crystal & theory & remark & electron barrier from the first layer into the second [eV] \\
\hline
junction between Zn0.125Mg0.875S0.3125Se0.6875 and MgTe0.25Se0.75 on InP(001) & ML-HSE06 with spin–orbit coupling & this method failed a lab check & 0.13 \\
Zn0.625Cd0.25Mg0.125S0.125Se0.8125Te0.0625/In0.4375Ga0.5625P0.5Sb0.5 on InP0.875Sb0.125(001) & ML-HSE06 with spin–orbit coupling & this method failed a lab check & 0.04 \\